* InP/AlAs1−xSbx (x = 0.5) heterostructure (substrate: InP(110)): ML-HSE06 with spin–orbit coupling (remark: this method failed a lab check) CBO (second layer relative to the first layer) 0.57 eV
* monoclinic AuBiP2Se6 in Cm, monoclinic: ML-r2SCAN+rVV10 hole effective mass m_p* 0.86 m₀
* PbLa2ZnS5 in I4/mcm, neutral S vacancy, S-rich: ML-DFT (r2SCAN) ΔE_f 2.82 eV
* trigonal Y4Ga2SiN in P-3m1, trigonal: ML-DFT (r2SCAN) rigidity modulus 45.4 GPa
* (311)-oriented cubic TiCo2K surface in Fm-3m, cubic: an ML model of the study of adsorption in HSE06+D4 (starting from r2SCAN's structures) HSE06-D4 E_ad of H -0.85 eV
* monoclinic Cu5SeS4 in C2/m, monoclinic: ML-r2SCAN+rVV10 plasma frequency 3.03 eV
* (11-20)-oriented rhombohedral Pd4Pt3 surface in R-3m, rhombohedral: an ML model of the study of adsorption in HSE06 (starting from r2SCAN's structures) HSE06 ΔE_ads(H) -0.79 eV
* monolayer Bi2Te3/RuAl(110) interface: ML-r2SCAN+rVV10 unrelaxed separation energy per unit area 2.33 J/m2
* bcc K(110)/hexagonal BeO(0001)A: ML-r2SCAN+rVV10 (remark: this method failed a lab check) work of separation (WoS) 0.70 J/m2
* Ge/In0.375Al0.5Ga0.125P0.9375Sb0.0625 heterostructure (substrate: Si0.53125Ge0.46875(001)): ML-HSE06 with spin–orbit coupling (remark: this method failed a lab check) VBO (first layer relative to the second layer) 1.06 eV
* (110)-oriented tetragonal ZrNb13N surface in P4/nmm, tetragonal: ML-DFT (r2SCAN) surface energy 2.18 J/m2
* melt-quenched amorphous Al0.55Si0.31Sc0.14Ox: ML-DFT (r2SCAN) (remark: a learned potential made the glass) estimated energy gap including band tails 4.32 eV
* orthorhombic Mo2C(111)/monoclinic SrNb2O6(101): ML-r2SCAN+rVV10 (remark: this method failed a lab check) work of separation (WoS) 1.94 J/m2
* triclinic TlAsBrF3 in P-1, triclinic, F vacancy: ML-hybrid DFT (HSE06) (remark: further charges may be stable) trap level E_t − E_v (0/−1) 2.56 eV
* trigonal CaCu2S2 in P-3m1, trigonal, substitutional Mn on the Ca site, defect formation energy minimized over growth conditions: ML-r2SCAN with HSE06 band edges (remark: further charges may be stable) defect formation energy at mid-gap 0.31 eV
* tetragonal La2Zn2HfO7 in P-42_1m, tetragonal: ML-DFT (r2SCAN) static ε_r 16.4
* Ta3Sb on amorphous ZrO2 with 7 O/nm² between them: ML-DFT (r2SCAN) (remark: a learned potential made the glass) unrelaxed interfacial separation energy per unit area 2.52 J/m2
* rhombohedral La2ZnH6Ti4 in R-3m, rhombohedral: ML-DFT (r2SCAN) plasma frequency 1.71 eV
* rhombohedral Ra3SeO6 in R-3, rhombohedral: ML-DFT (r2SCAN) rigidity modulus 22.1 GPa
* (001)-oriented orthorhombic Hf3Mn4Ge4 surface in Immm, orthorhombic: ML-DFT (r2SCAN) surface energy 1.72 J/m2
* triclinic K5S2Cl2O6F3 in P1, triclinic: ML-r2SCAN+rVV10 formation energy per atom -2.11 eV atom⁻¹
* LiHfNiGa in F-43m: ML-DFT (r2SCAN) hole effective mass m_p* 0.69 m₀
* (112)-oriented tetragonal Ti4MnCo surface in P4/mmm, tetragonal: ML-DFT (r2SCAN) electron work function 4.03 eV
* La5W2O12 in C2: ML-r2SCAN+U formation energy per atom -3.32 eV atom⁻¹